# Output of a DFT surrogate for materials that may not exist

MnGe$_3$Co$_4$ (space group Im$\bar{3}$m) by ML-DFT (r2SCAN) -> transport spin polarisation 76 %
NaBe2OsO6 (space group Fm-3m) by ML-DFT (r2SCAN) -> transport spin polarisation 100 %
VZn$_2$Ir$_5$ (space group Immm) by ML-DFT (r2SCAN) -> transport spin polarisation 6 %
PdYIrO6 (space group P-31c) by ML-DFT (r2SCAN) -> transport spin polarisation -99 %
Ga$_6$PdCu$_2$ (space group Immm) by ML-DFT (r2SCAN) -> transport spin polarisation 19 %
ScMg$_3$Ni$_4$ (space group P4/mmm) by ML-DFT (r2SCAN) -> transport spin polarisation 23 %
La$_4$Sc$_5$Ta$_5$In$_4$Cu$_2$ (space group P4/mmm) by ML-DFT (r2SCAN) -> transport spin polarisation 0 %
Sc$_2$Ni$_{15}$Pt$_2$ (space group R$\bar{3}$m) by ML-DFT (r2SCAN) -> transport spin polarisation 48 %